# A fitted model's guesses for real and hypothetical materials (not calculations)

Calculations on the (10-10) surface of Ni6SiO8 (P63mc) with ML-r2SCAN yield an ionisation energy of 4.98 eV.
Calculations on amorphous Ti78Si13Sr9 oxide with ML-HSE06 (remark: a learned potential made the glass) yield an estimated band gap (tail states included) of 4.05 eV.
With ML-r2SCAN, we obtain for amorphous SiO2/HfO2 with an oxide layer of 75% Ce and 25% Sn (remark: a learned potential made the glass; this method failed a lab check; the HfO2 is largely crystalline) a threshold voltage shift of -0.416 V.
Calculations on RbTl3(TeO4)2 (P-3m1) with ML-r2SCAN yield a hole effective mass mh* of 3.18 m₀.
With ML-r2SCAN, we obtain for TaNb₆Bi (I4mm) (remark: without LO-TO splitting) a highest Γ-point phonon frequency of 241 cm^-1.
With ML-r2SCAN, we obtain for CrPdRh₆ (P4/mmm) an E_f of -0.04 eV per atom.
Calculations on AlPSe (P21/m) with ML-r2SCAN+rVV10 yield an estimated band gap of 0.68 eV.
Calculations on hexagonal PtSb(101̄1) on top of cubic SrO(100), lattice match 2 with ML-r2SCAN+rVV10 with HSE06 band edges (remark: this method failed a lab check) yield an n-SBH of 2.44 eV.
With ML-r2SCAN, we obtain for amorphous GeO₂-HfO₂ (molar ratio 84:16) (remark: a learned potential made the glass) a static dielectric constant of 7.35.
With ML-r2SCAN, we obtain for SrThAgSN₅ (P1̄) a rigidity modulus of 35.0 GPa.
With ML-HSE06, we obtain for Cl on O's site in Ca3WO6 (R-3) (remark: further charges may be stable) a charge-state transition level (0/+) referenced to the VBM of 3.85 eV.
Calculations on cubic ScSb(100) on top of rhombohedral Al₆Ge₅(101̄1) with ML-r2SCAN+rVV10 with HSE06 band edges (remark: this method failed a lab check) yield an n-SBH of 0.52 eV.
With ML-RPBE, we obtain for the CaYAl₄ (331) surface (F4̄3m) a *CO adsorption energy ΔE from RPBE of -1.23 eV.
With ML-RPBE, we obtain for the MnAl₆V₂Fe₅Rh₁₀ (110) surface (Im3̄m) a RPBE ΔE_ads(*H) of -0.58 eV.
With ML-r2SCAN, we obtain for amorphous Al₂O₃–SiO₂–Sc₂O₃ (34 mol% Al₂O₃, 63.9 mol% SiO₂, 2 mol% Sc₂O₃) (remark: a learned potential made the glass) an estimated band gap (tail states included) of 4.45 eV.
Calculations on the CaWO₄(001)–Tl(0001) interface with ML-r2SCAN+rVV10 with HSE06 band edges yield an n-SBH of 0.81 eV.
With ML-r2SCAN with HSE06 band edges, we obtain for the interface between NiAl and ZnO(101̄0) (remark: this method failed a lab check) an n-SBH of -0.21 eV.
With ML-r2SCAN with HSE06's shift, we obtain for amorphous WO₃–ZrO₂–Ta₂O₅ (44.6 mol% WO₃, 41.1 mol% ZrO₂, 14.3 mol% Ta₂O₅) (remark: a learned potential made the glass; this method failed a lab check) an estimated Tauc band gap of 4.22 eV.
Calculations on the CsC₄ (211) surface (Pmma) with ML-r2SCAN+rVV10 yield a surface formation energy of 0.34 J m⁻².
With ML-HSE06+SOC, we obtain for the In₀.₃₇₅Ga₀.₆₂₅As₀.₇₅P₀.₂₅/In₀.₈₇₅Al₀.₁₂₅As₀.₁₂₅P₀.₈₇₅ heterojunction, coherently strained to (001)-oriented GaSb (remark: this method failed a lab check) a valence band offset (first layer relative to the second layer) of 0.39 eV.
Calculations on a dilute La impurity in bismuth (Bi) (C2/m) with ML-r2SCAN+rVV10 yield a solution energy E_sol (elemental solute reference) of -1.79 eV.
With ML-r2SCAN+rVV10 with HSE06 band edges, we obtain for R-3m CuInO2(01-12) on C2/c Nb2O5(100) a valence band offset (film relative to the substrate) of 2.33 eV.
Calculations on the interface between TaMoN and Si(110), with segregated Be with ML-r2SCAN with HSE06 band edges (remark: this method failed a lab check) yield an n-SBH of 0.52 eV.
With ML-r2SCAN, we obtain for amorphous As88Sn7Zr5 oxide (remark: a learned potential made the glass) a static dielectric constant of 9.2.